Neural-network predictions for materials that may not exist (not calculations)

Sr2Sc2FeMoO9 (space group I41md)
functional: ML-r2SCAN+U shifted to the HSE06 gap
double refraction for 589 nm light: 0.083

Ca2CoGeO6 (space group P2_1/c)
functional: ML-r2SCAN+U
largest phonon DOS gap: 45 cm^-1

hafnium germanate(112) slab (space group I-4m2), from the bulk band edges
functional: ML-HSE06 hybrid DFT
E_vac − E_CBM: 2.89 eV

Ce2HS2F (space group P-6m2)
functional: ML-r2SCAN shifted to the HSE06 gap
long-wavelength refractive-index anisotropy: 0.073

CaIn3CuAg (space group Cm)
functional: ML-r2SCAN meta-GGA
ε_2 at 1.25 eV excluding the intraband (Drude) term: 41.5

Sr8ZnCu3Ag3Hg (space group P3m1)
functional: ML-r2SCAN meta-GGA
λ at the reflectance dip: 496 nm

Ta3V4CdFe3CoMo4 (space group P1)
functional: ML-r2SCAN meta-GGA
theoretical density: 10.5 g cm⁻³

Cs4U7Tl14Sn7GeTe34 (space group P-1)
functional: ML-r2SCAN shifted to the HSE06 gap
c-axis refractive index at 589 nm: 3.71